Within ML-r2SCAN and HSE06, InTlO<sub>2</sub> (Ima2, No. 46) is found to have a total (electronic + ionic) dielectric constant of 20.4.